Rough figures, taken from calculations and perturbed at random.

[approximate r²SCAN (VASP, relaxed)] The electron Schottky barrier shift Δφ<sub>Bn</sub> for substitutional Ga on Si site 1 of plane 2, with 4 Si nearest neighbors, in sample 1 of an amorphous Ti<sub>0.33</sub>Si<sub>0.67</sub> contact to Si is about 0.12 eV.
Applied to substitutional Sb on Si site 3 of plane 4, with 4 Si nearest neighbors, in sample 4 of an amorphous Ni<sub>0.50</sub>Si<sub>0.50</sub> contact to Si, approximate r²SCAN (VASP, unrelaxed, k points: 4, spin orbit: False) gives the electron Schottky barrier shift Δφ<sub>Bn</sub> as about -1.15 eV.
With approximate r²SCAN (VASP, relaxed), the electron Schottky barrier shift Δφ<sub>Bn</sub> for P for Si in plane 3 (site 1, with 1 Ge and 3 Si as neighbours) at a contact of amorphous Ti0.33(Si,Ge)0.67 on Si0.5Ge0.5, sample 3 is about -0.8 eV.
The approximate r²SCAN (VASP, unrelaxed, k points: 2) value of the electron Schottky barrier shift Δφ<sub>Bn</sub> for the boron dopant replacing germanium at site 2 of atomic plane 2 (coordinated by 2 Ge and 2 Si) at the interface between Si<sub>0.5</sub>Ge<sub>0.5</sub> and amorphous Ti<sub>0.62</sub>(Si,Ge)0.38, sample 1 is about 0.2 eV.
With exchange and correlation described by approximate r²SCAN (VASP, relaxed), the electron Schottky barrier shift Δφ<sub>Bn</sub> for Al for Si in plane 1 (site 3, with 2 Ti and 3 Si as neighbours) at a contact of amorphous Ti0.50Si0.50 on Si, sample 10 is about 0.16 eV.
For the electron Schottky barrier shift Δφ<sub>Bn</sub> for substitutional In on Si site 1 of plane 2, with 4 Si nearest neighbors, in sample 1 of an amorphous Ti<sub>0.62</sub>Si<sub>0.38</sub> contact to Si, the approximate HSE06+SOC value is 0.46 eV.
